# Approximate values from a learned model for materials that may not exist (not calculations)

Calculations on the (211) surface of Mn5Te8 (F-43m, no. 216) with ML-DFT (r2SCAN) yield a work function Φ of 5.10 eV. With ML-DFT (r2SCAN), we obtain for a neutral vacancy on the oxygen sublattice (VO) in SrLa2HfO6 (R3, no. 146) (under oxygen-rich conditions) an E_form of 6.83 eV. Calculations on LiPtAsO4·H2O (Pna2_1, no. 33) with ML-DFT (r2SCAN) yield a mh of 3.16 m0. Calculations on F on Se's site in Se (P3121) with ML-DD-RSH-CAM (remark: further charges may be stable) yield an acceptor ionization energy (−/0) of 0.90 eV.